Machine-learning estimates, not calculations

surrogate r2SCAN+rVV10 predicts that MnAl(001) on VN(100) has a work of separation of 4.62 J/m².
surrogate r2SCAN+rVV10 gives In2Ge2O7(110) on Pr2O2S(01-11) a work of separation of 1.2 J/m².
surrogate r2SCAN+rVV10 predicts that PbZrO3(001) on ThOTe(001) has a work of separation of 0.55 J/m².
surrogate r2SCAN+rVV10 gives PaOBr3(10-1) on Ca3BN3(110) a work of separation of 0.44 J/m².
surrogate r2SCAN+rVV10 gives monoclinic MoO2(010) on rhombohedral Ga2O3(0001) (remark: this method failed a lab check: work of separation) a work of separation of 0.83 J/m².
surrogate r2SCAN+rVV10 predicts that Sn(101) on hexagonal CdSe(10-10) (remark: this method failed a lab check: work of separation) has a work of separation of 0.58 J/m².
surrogate r2SCAN+rVV10 predicts that P42/mnm IrO2(110) on F-43m YNiBi(110) (remark: this method failed a lab check: work of separation) has a work of separation of 3.08 J/m².
surrogate r2SCAN+rVV10 gives LaTe(100) on Mg(0001) a work of separation of 0.81 J/m².
surrogate r2SCAN+rVV10 predicts that Pbcn V2C(110) on Pm-3m Ti3InN(110) has a work of separation of 5.3 J/m².
surrogate r2SCAN+rVV10 predicts that Pm-3m NdCd(100) on P-31m Ta2N(0001) has a work of separation of 3.55 J/m².
surrogate r2SCAN+rVV10 gives CoAl2O4(111) on NiPS3(001) a work of separation of 0.65 J/m².
surrogate r2SCAN+rVV10 gives YbHg(111) on Gd2BiO2(103) a work of separation of 1.13 J/m².